Learned estimates of DFT results (not first-principles results):

At the ML-HSE level, the SrWO3 (010) surface in No. 14 (from the bulk band edges) shows an ionization energy of 3.56 eV.
According to ML-r²SCAN, the BiTi3(AsO4)3 (011) surface in No. 74 (from the bulk band edges) has an ionization energy of 6.56 eV.
At the ML-r²SCAN level, the TlVO3 (010) surface in No. 57 (from the bulk band edges) shows an ionization energy of 7.12 eV.
At the ML-r²SCAN level, the CsBrO3 (10-11) surface in No. 167 (from the bulk band edges) shows an ionization energy of 6.31 eV.
According to ML-r2SCAN+rVV10, the C14H16Co2F6N6O8S2 (20-1) surface in No. 12 (from the bulk band edges) has an ionization energy of 5.22 eV.
According to ML-r²SCAN, the TiB3O6 (12-31) surface in No. 176 (from the bulk band edges) has an ionization energy of 5.32 eV.
At the ML-r²SCAN level, the YAsO3 (100) surface in No. 14 (from the bulk band edges) shows an ionization energy of 5.93 eV.
According to ML-r²SCAN, the BaSr3Hf2O7S (010) surface in No. 65 (from the bulk band edges) has an ionization energy of 4.88 eV.
According to ML-r2SCAN+rVV10, the HfZnAs2 (110) surface in No. 122 (from the bulk band edges) has an ionization energy of 5.07 eV.
At the ML-r2SCAN+rVV10 level, the Ca2Zn3Hg2As10 (111) surface in No. 2 (from the bulk band edges) shows an ionization energy of 4.53 eV.
According to ML-HSE, the (0001) surface of Cs2MoS4 in P-6 (from the bulk band edges) has an ionization energy of 5.29 eV.
At the ML-HSE level, the Li4Mo3S5 (100) surface in No. 2 (from the bulk band edges) shows an ionization energy of 4.10 eV.
According to ML-r²SCAN, the YAgS2 (010) surface in No. 19 (from the bulk band edges) has an ionization energy of 6.18 eV.
At the ML-HSE level, the CaAu2S2 (310) surface in No. 141 (from the bulk band edges) shows an ionization energy of 5.60 eV.
According to ML-r²SCAN, the (110) surface of Mg3TiO5 in I4122 (from the bulk band edges) has an ionization energy of 6.24 eV.
According to ML-HSE, the TaTiO4 (10-1) surface in No. 14 (from the bulk band edges) has an ionization energy of 5.99 eV.
According to ML-r²SCAN, the (10-1) surface of SiC4N4H10 in P21 (from the bulk band edges) has an ionization energy of 5.79 eV.
According to ML-r²SCAN, the LaBiOSe2 (100) surface in No. 29 (from the bulk band edges) has an ionization energy of 4.93 eV.
According to ML-HSE, the NaPr2CeO6 (001) surface in No. 14 (from the bulk band edges) (remark: 4f levels left out) has an ionization energy of 5.09 eV.
According to ML-HSE, the Cu2ZnSiSe2S2 (120) surface in No. 42 (from the bulk band edges) has an ionization energy of 5.85 eV.
At the ML-HSE level, the CsNiI3 (10-10) surface in No. 194 (from the bulk band edges) shows an ionization energy of 5.57 eV.
According to ML-r2SCAN+rVV10, the Sc2Se9 (010) surface in No. 15 (from the bulk band edges) has an ionization energy of 5.56 eV.
At the ML-HSE level, the BaCdCa2Se4 (31-1) surface in No. 10 (from the bulk band edges) shows an ionization energy of 4.98 eV.
According to ML-HSE, the BaCa3In6Ga2As8 (001) surface in No. 2 (from the bulk band edges) has an ionization energy of 3.85 eV.